Compound & Symmetry & Method & Coefficient α of the SOC-induced valence-band spin splitting [eV Å] \\
\hline
yttrium selenide fluoride & Pnma & ML-r2SCAN with spin–orbit coupling & 0.0000 \\